# Estimates from a network trained on simulations (not calculations)

We ran ML-r²SCAN on Ca2Dy2Zn4CrN2 (space group Pmmm) (remark: 4f moments left out) and found that its net magnetic moment μ is 0.00 μB per atom.
We ran ML-r²SCAN on CaCuSi3O8 (space group C2/m, #12) and found that its Young's modulus E is 111 GPa.
When Sr4Fe3WO12 (space group P4/mmm, #123) is calculated with ML-r2SCAN+U, the saturation magnetization is 0.40 T.
We ran ML-r²SCAN on HoFeB4 (space group I4/mmm, #139) and found that its 650 nm reflectance is 50 %.